1. Zn2Sn2As3N [C2]: ML-r2SCAN Poisson's ratio ν 0.273
2. SnS5 [P2/m]: ML-r2SCAN+rVV10 Poisson's ratio ν 0.244
3. Sc3CuSiS7 [P63]: ML-r2SCAN Poisson's ratio ν 0.284
4. Cs6InS4 [P63mc]: ML-r2SCAN+rVV10 Poisson's ratio ν 0.309
5. NdRhSi [P4/nmm]: ML-r2SCAN Poisson's ratio ν 0.256
6. Ca3Ir5 [Cmmm]: ML-r2SCAN Poisson's ratio ν 0.327
7. C12H10CoGa4O6V2 [P-1]: ML-r2SCAN+rVV10 Poisson's ratio ν 0.270
8. Al7Co3SiGe2 [C2/c]: ML-r2SCAN Poisson's ratio ν 0.247
9. Y8Ag2In [C2/m]: ML-r2SCAN Poisson's ratio ν 0.297
10. TaMn3Co2Pd2 [R-3m]: ML-r2SCAN Poisson's ratio ν 0.301
11. ScZrNi2W4 [Amm2]: ML-r2SCAN Poisson's ratio ν 0.315
12. LiPt3Sn4 [P-6m2]: ML-r2SCAN Poisson's ratio ν 0.348
13. Nb2PdCa [Pmma]: ML-r2SCAN Poisson's ratio ν 0.336
14. ordered Sr0.5Ca0.5Ge2Se3 [P6/mmm]: ML-r2SCAN Poisson's ratio ν 0.275
15. ScMgPd2C [P4/mmm]: ML-r2SCAN Poisson's ratio ν 0.334
16. V2GaC [R3m]: ML-r2SCAN Poisson's ratio ν 0.214